Calculated results with some random noise added

C on O's site next to C on O's site in α-Al2O3 was studied in approximate HSE06 (remark: a level of C_O–C_O may be missing), where its transition level above valence band (-1/-2) equals 5.5 eV.